ML estimates (not first-principles results)

With ML-DFT (r2SCAN), we obtain for a (110) slab of cubic Lu2CdO4 (space group Fd-3m) a VBM depth below vacuum of 4.7 eV.
With ML-r2SCAN+rVV10, we obtain for the (123) surface of Ca15PoS14 (space group Immm) a VBM depth below vacuum of 4.1 eV.
With ML-r2SCAN+rVV10, we obtain for the (100) surface of CaHCl (space group P4/nmm) a VBM depth below vacuum of 5.8 eV.
With ML-r2SCAN+rVV10, we obtain for the (0001) surface of RbCdP (space group P63/mmc) a VBM depth below vacuum of 1.3 eV.
With ML-DFT (r2SCAN), we obtain for a (111) slab of orthorhombic Na2MgCl4 (space group Pbam) a VBM depth below vacuum of 7.2 eV.
With ML-DFT (r2SCAN), we obtain for a (001) slab of tetragonal BaGa4SiAs6 (space group P-421m) a VBM depth below vacuum of 2.0 eV.
With ML-r2SCAN+U, we obtain for a (100) slab of cubic CdAl2O4 (cadmium aluminate) (space group Fd-3m) a VBM depth below vacuum of 5.9 eV.
Calculations on a (010) slab of monoclinic CaWO4 (calcium tungstate) (space group P2/c) with ML-r2SCAN+U yield a VBM depth below vacuum of 7.7 eV.
Calculations on a (11-24) slab of trigonal ZnGeSeO6 (space group P-31c) with ML-DFT (r2SCAN) yield a VBM depth below vacuum of 7.7 eV.
Calculations on the (010) surface of Ge3B22C4 (space group Cm) with ML-DFT (r2SCAN) yield a VBM depth below vacuum of 5.0 eV.
Calculations on the (40-3) surface of La5AcN6 (space group C2/m) with ML-DFT (r2SCAN) yield a VBM depth below vacuum of 2.8 eV.
Calculations on a (010) slab of orthorhombic GaFeO3 (space group Pna21) with ML-DFT (r2SCAN) yield a VBM depth below vacuum of 6.5 eV.